Neural-network predictions for real and hypothetical materials (not calculations)

a-Si–Sc–Ti–O–N (22.2 at.% Si, 7.8 at.% Sc, 5.3 at.% Ti, 60.8 at.% O and 3.9 at.% N) | ML-HSE (remark: a learned potential made the glass) | predicted E_g (with band tails) 4.11 eV
amorphous Ge44Si13Se43 | ML-r²SCAN+D3 (remark: a learned potential made the glass) | predicted energy gap excluding band tails 1.40 eV
a-GeSiS (atomic ratio Ge:Si:S = 6:33:61) | ML-HSE (remark: a learned potential made the glass) | predicted energy gap excluding band tails 3.34 eV
a-GaSiAsSe (atomic ratio Ga:Si:As:Se = 12:10:35:43) | ML-HSE (remark: a learned potential made the glass) | predicted energy gap excluding band tails 2.11 eV
a-Ti–Si–O (27 at.% Ti, 6.3 at.% Si and 66.7 at.% O) | ML-r²SCAN (remark: a learned potential made the glass) | predicted E_g (with band tails) 2.83 eV
a-Al–Si–La–O–N (29.2 at.% Al, 10.9 at.% Si, 1.7 at.% La, 38.4 at.% O and 19.8 at.% N) | ML-r²SCAN (remark: a learned potential made the glass) | predicted E_g (with band tails) 3.16 eV
a-GaAs (atomic ratio Ga:As = 52:48) | ML-HSE (remark: a learned potential made the glass) | predicted energy gap excluding band tails 1.95 eV
amorphous Si16Sb11Se67Te6 | ML-HSE (remark: a learned potential made the glass) | predicted energy gap excluding band tails 2.11 eV
a-Ti–Ta–La–O (14.3 at.% Ti, 9.7 at.% Ta, 9.3 at.% La and 66.7 at.% O) | ML-HSE (remark: a learned potential made the glass) | predicted E_g (with band tails) 4.43 eV
a-Mg–Al–Si–O (21.4 at.% Mg, 13.7 at.% Al, 7.7 at.% Si and 57.3 at.% O) | ML-r²SCAN (remark: a learned potential made the glass) | predicted E_g (with band tails) 3.91 eV
amorphous La51Al41Si8 oxide | ML-r²SCAN (remark: a learned potential made the glass) | predicted E_g (with band tails) 4.14 eV
a-GaGeTeSe (atomic ratio Ga:Ge:Te:Se = 15:19:18:48) | ML-r²SCAN+D3 (remark: a learned potential made the glass) | predicted energy gap excluding band tails 1.39 eV
a-Si–La–Al–Ti–O (10.2 at.% Si, 10.2 at.% La, 8.4 at.% Al, 7.7 at.% Ti and 63.6 at.% O) | ML-HSE (remark: a learned potential made the glass) | predicted E_g (with band tails) 4.85 eV
a-Al–Si–La–O (18.2 at.% Al, 13.8 at.% Si, 5.2 at.% La and 62.8 at.% O) | ML-r²SCAN (remark: a learned potential made the glass) | predicted E_g (with band tails) 4.28 eV
a-GaGeAsS (atomic ratio Ga:Ge:As:S = 8:4:51:37) | ML-r²SCAN+D3 (remark: a learned potential made the glass) | predicted energy gap excluding band tails 1.56 eV
a-GeAsSbSeS (atomic ratio Ge:As:Sb:Se:S = 10:27:14:15:34) | ML-r²SCAN+D3 (remark: a learned potential made the glass) | predicted energy gap excluding band tails 1.75 eV